The ML-estimated formation enthalpy of Na2SnH6 (sodium tin hydride) has a value of -0.04 eV/atom.
The ML-estimated formation enthalpy of AlHO has a value of -2.0 eV/atom.
The ML-estimated formation enthalpy of BrCl2Cs has a value of -1.3 eV/atom.
The ML-estimated formation enthalpy of Mn3Sb2 (manganese antimonide) has a value of -0.16 eV/atom.